Surrogate-model predictions

| Crystal | Case | Theory | Remark | (+2/+4) thermodynamic transition level above the valence band edge [eV] |
|---|---|---|---|---|
| monoclinic HfO2 | Si_O–O_i complex | surrogate HSE06 | shallow levels aren't counted | 2.42 |